Estimates, from a fitted model

Each compound, then its ML-estimated melting point [kelvins]
Cu0.5Al1.5Se1.9 1310
Dy26Sn9Ru8 1488
FeI3 (iron(III) iodide) 619
Pr26In9Pt8 1310
OsS4 843
Rb3EuCl6 979
BaHg2 923
Ag3MoO3F3 748
CsGeSeN 915
NaCdCl3 (No. 148) 747
CeSCl 1671
Ag8CeO6 (No. 148) 1159
Tm4Sc2S9 1763
GeHf3Mn2Si3 2081
Ba0.9Mg0.1F2 (Fm-3m) 1424
KFeBr4 629
FZn3 794
Ca2SrSbN 1768
SbCI 571
CBr 574
CsAuCl4 (cesium tetrachloroaurate) 558
Ba3PBr3 1377
Mg2GaBr7 624
BaNi5 (P6/mmm) 1489
MnCrSi 1625
Ce0.79Nd0.21O1.875 2709
PdCdGeS4 1091
ScAgSnSe4 1180
As2Ir3O11 1311
Co0.94S1.33Zn0.06 1387
V2SiS 1744
LaAgZrSe4 1467